Learned estimates of DFT results for known or invented materials.

1. W (111)/single-layer PtTe2 junction: ML-r2SCAN+rVV10 unrelaxed work of separation 2.94 J/m²
2. La3P2 (space group R-3m): ML-r2SCAN+rVV10 formation energy -1.44 eV/atom